Estimated by a model fitted to DFT

surrogate HSE06 hybrid DFT run on aluminum nitride, W substituting for Al paired with Sc substituting for Al finished: Eb (> 0 is attractive) for neutral pair from neutral constituents = 0.24 eV
ML-estimated r2SCAN meta-GGA run on tetragonal zirconium oxide in P42/nmc, #137, Fe_i migration, triply positive finished: migration barrier = 1.93 eV
estimated HSE06 hybrid DFT run on cubic yttrium(III) oxide in Ia-3, #206, Sc substituting for Y paired with P substituting for Y finished: Eb (> 0 is attractive) for P_Y^2- + Sc_Y^- ⇌ (P_Y-Sc_Y)^3- = 0.4 eV
surrogate HSE06 hybrid DFT run on gallium(III) nitride, Li interstitial paired with W substituting for Ga (remark: shallow levels aren't counted) finished: ε(2+/+) − Ev = 2.36 eV